ML estimates for possibly hypothetical materials (not simulated directly).

With ML-r2SCAN+rVV10 with HSE06 band edges, we obtain for the α-Li2O (111)/tetragonal LaOF (001) interface a band offset VBM(Li2O) − VBM(LaOF) of 1.15 eV.
Calculations on I222 Ag2BaSnSe4(100) on Pm-3m BaSnO3(110), fit 2 with ML-r2SCAN+rVV10 with HSE06 band edges yield a band offset VBM(Ag2BaSnSe4) − VBM(BaSnO3) of 3.10 eV.
With ML-r2SCAN+rVV10 with HSE06 band edges, we obtain for the orthorhombic BaB2Se6 (001)/cubic CeO2 (110) interface a band offset VBM(BaB2Se6) − VBM(CeO2) of 0.71 eV.
With ML-r2SCAN+rVV10 with HSE06 band edges, we obtain for C2/c LaNbO4(110) on Pnma YF3(010) a band offset VBM(LaNbO4) − VBM(YF3) of 3.65 eV.
Calculations on the orthorhombic BaZnOS (001)/cubic Si (111) interface, coincidence cell 2 with ML-r2SCAN+rVV10 with HSE06 band edges yield a band offset VBM(BaZnOS) − VBM(Si) of -1.21 eV.
With ML-r2SCAN+rVV10 with HSE06 band edges, we obtain for P42/mnm MgF2(101) on R-3m Bi2Se3(0001) a band offset VBM(MgF2) − VBM(Bi2Se3) of -4.63 eV.
With ML-r2SCAN+rVV10 with HSE06 band edges, we obtain for P-3m1 Pr2O2S(01-11) on Pm-3m BaSnO3(100) (remark: 4f levels left out) a band offset VBM(Pr2O2S) − VBM(BaSnO3) of 1.24 eV.
Calculations on the rhombohedral MnTiO3 (0001)/cubic InP (111)B interface with ML-r2SCAN+rVV10 with HSE06 band edges yield a band offset VBM(MnTiO3) − VBM(InP) of -1.05 eV.
With ML-r2SCAN+rVV10 with HSE06 band edges, we obtain for the rhombohedral CdCN2 (01-12)/orthorhombic Si2N2O (110) interface a band offset VBM(CdCN2) − VBM(Si2N2O) of 0.74 eV.
With ML-r2SCAN+rVV10 with HSE06 band edges, we obtain for Cmcm CaSO4(100) on I-4 BAsO4(100) a band offset VBM(CaSO4) − VBM(BAsO4) of 2.30 eV.
Calculations on R-3c Al6Ge5(10-11) on R-3m CaCN2(01-12), fit 2 with ML-r2SCAN+rVV10 with HSE06 band edges yield a band offset VBM(Al6Ge5) − VBM(CaCN2) of 2.75 eV.
With ML-r2SCAN+rVV10 with HSE06 band edges, we obtain for Fm-3m PbS(110) on Pm-3m BaSnO3(110) a band offset VBM(PbS) − VBM(BaSnO3) of 2.67 eV.
Calculations on R3m MoS2(0001) on P-3m1 ZrSe2(0001) with ML-r2SCAN+rVV10 with HSE06 band edges yield a band offset VBM(MoS2) − VBM(ZrSe2) of 0.12 eV.
Calculations on the rhombohedral AgScO2 (01-12)/orthorhombic BaBr2 (100) interface with ML-r2SCAN+rVV10 with HSE06 band edges yield a band offset VBM(AgScO2) − VBM(BaBr2) of 0.91 eV.
With ML-r2SCAN+rVV10 with HSE06 band edges, we obtain for the cubic PtP2 (100)/sulvanite-type Cu3VSe4 (100) interface a band offset VBM(PtP2) − VBM(Cu3VSe4) of 0.03 eV.
With ML-r2SCAN+rVV10 with HSE06 band edges, we obtain for I-42d ZnSnAs2(110) on Pnnm InS(010) a band offset VBM(ZnSnAs2) − VBM(InS) of 0.69 eV.